Surrogate-model predictions

| Compound | Method | Work of separation [J/m²] |
|---|---|---|
| Im-3m tantalum(100) on a Pm-3n trimolybdenum silicide (100) substrate | surrogate r²SCAN+rVV10 | 4.85 |